{"formula": "a-Nb–B (48 at.% Nb and 52 at.% B, 2.267 g/cc)", "xc": "ML-r2SCAN+rVV10", "remark": "a learned potential made the glass", "Young's modulus E [GPa]": 266}